Machine-learning estimates, not calculations

ML-predicted HSE06 predicts that Mn migration by the vacancy mechanism in SiC (space group P63mc) (4H, on Si's site, paired with a vacancy of Si, charge -3) has a rate-limiting migration barrier of 3.7 eV.
ML-r2SCAN gives Ta_Ga bound to a nearest-neighbour Ga vacancy, q = -1 in Ga2O3 (space group C2/m) (β-phase) a diffusion barrier of 2.72 eV.
estimated r2SCAN predicts that Cl(Rh) diffusing via V(Rh) in fcc Rh has an activation energy for migration of 1.26 eV.
ML-estimated r2SCAN gives interstitial Ti atoms in the 0 charge state in Si2N2O (orthorhombic) an activation energy for migration of 0.71 eV.
ML-predicted r²SCAN gives interstitial vanadium diffusion in ordered zinc-blende Si₀.₅Ge₀.₅ (+3 charge state) a migration barrier of 1.3 eV.
surrogate r2SCAN gives interstitial H in the -1 charge state in bulk 2H-MoS2 a migration enthalpy of 0.72 eV.
estimated r2SCAN predicts that P migration by the vacancy mechanism in Al2O3 (space group R-3c) (corundum, on O's site, paired with a vacancy of O, charge 0) has a diffusion barrier of 3.72 eV.
ML-estimated HSE06 predicts that diffusing B interstitials in charge state +1 in AlN (wurtzite) has an energy barrier for diffusion (excluding formation) of 1.29 eV.
surrogate HSE06 gives the Zr_Cd-V_Cd pair carrying total charge 0 in zinc-blende CdTe a kinetic barrier to long-range diffusion of 1.39 eV.
ML-estimated HSE06 predicts that Si migration by the interstitial mechanism in C (space group Fd-3m) (diamond-cubic, charge -1) has a diffusion barrier of 4.03 eV.
estimated r2SCAN predicts that Ti_int(+2) in bixbyite In2O3 has a kinetic barrier to long-range diffusion of 1.53 eV.
surrogate r2SCAN predicts that diffusing Sn interstitials in charge state 0 in LiTaO3 (space group R3c) (rhombohedral) has a migration barrier of 1.01 eV.
estimated HSE06 gives K_In bound to a nearest-neighbour In vacancy in the -5 charge state in InP (zinc-blende) a kinetic barrier to long-range diffusion of 2.18 eV.
surrogate r2SCAN gives W_i in charge state +6 in YOF (space group R-3m) (rhombohedral) a migration barrier of 2.79 eV.
estimated HSE06 predicts that Ru migration by the interstitial mechanism in ZnO (space group P63mc) (wurtzite, charge +2) has a migration barrier of 1.42 eV.
ML-predicted r2SCAN gives interstitially diffusing Te [0] in HfZrO4 (ordered ferroelectric) a migration barrier of 1.04 eV.
ML-r2SCAN gives mobile interstitial W in charge state +6 in LaAlO3 (space group R-3c) (rhombohedral) a migration barrier of 3.69 eV.
estimated r2SCAN predicts that the As_Si–V_Si complex [+2] in Si (diamond-cubic) has a kinetic barrier to long-range diffusion of 1.46 eV.
ML-predicted r2SCAN predicts that the As_O–V_O complex in the -1 charge state in α-quartz SiO2 has a migration enthalpy of 4.58 eV.
ML-HSE06 gives vacancy-assisted Ta on Ga sites (with V_Ga) [-1] in zinc-blende GaAs a hopping barrier for long-range diffusion of 2.03 eV.
ML-estimated r2SCAN predicts that mobile interstitial Ni [+1] in YF3 (space group Pnma) (orthorhombic) has a hopping barrier for long-range diffusion of 1.25 eV.
estimated r2SCAN predicts that the Bi_N-V_N pair in TiN (rock-salt) has a diffusion barrier of 4.49 eV.
ML-estimated HSE06 predicts that interstitial W diffusion in ZnSe (space group F-43m) (zinc-blende, charge +2) has a kinetic barrier to long-range diffusion of 1.18 eV.
ML-r2SCAN gives migration of interstitial In in HfO2 (space group P21/c) (monoclinic, charge +3) a kinetic barrier to long-range diffusion of 2.36 eV.